| Compound | Space group | Theory | Interband ε2 (1 eV) |
|---|---|---|---|
| Li2Zr3 | I4/mmm | ML-r²SCAN | 39.2 |
| Pd3RhSb8 | P2/m | ML-r²SCAN | 27.2 |
| As2CaCu2 | P4/nmm | ML-r²SCAN | 12.5 |
| Ga5LaRh6 | Cmmm | ML-r²SCAN | 27.1 |
| CuGaP | P3 | ML-r2SCAN+rVV10 | 15.1 |
| Au9ScY2 | P4/mmm | ML-r²SCAN | 24.0 |
| AlFe3Ge4Sr2 | P-4m2 | ML-r²SCAN | 24.0 |
| Mg3Zr2Sb3 | Pmmm | ML-r²SCAN | 21.6 |